Surrogate-model predictions

diamond-cubic germanium, interstitial tin diffusion, +1 charge state | estimated r²SCAN | migration barrier: 1.02 eV
rutile tin(IV) oxide, interstitial bromine diffusion, +1 charge state | ML-r²SCAN | migration barrier: 0.51 eV
θ-aluminum(III) oxide, interstitial molybdenum diffusion, +1 charge state | ML-HSE | migration barrier: 0.76 eV
Cu2O (Pn-3m), Ag migration by the interstitial mechanism, cuprite, charge +1 | ML-estimated HSE | migration barrier: 0.3 eV
4H-carborundum, interstitial indium diffusion, +1 charge state | ML-HSE | migration barrier: 2.28 eV